Machine-learning estimates, not calculations

| crystal | symmetry | case | theory | migration enthalpy [eV] |
|---|---|---|---|---|
| TiSi2 | Fddd | vacancy-assisted Re on Si sites (with V_Si), C54 | ML-predicted r2SCAN | 1.72 |